The nitrogen–potassium anti-site defect pair in K2N2O5 in P2_1/m (charge: 0) was studied in ML-r2SCAN, where its energy to exchange two nearby atoms equals 4.4 eV.